Formula & Space group & Functional & Bare conduction-electron plasma energy Ep [eV] \\
\hline
K5Ce22UO45 & C2/m & ML-r²SCAN+U & 0.93 \\